Machine-learning estimates for possibly hypothetical materials:

monoclinic NiHScO2 (C2, monoclinic)
functional: ML-HSE
predicted energy band gap: 4.12 eV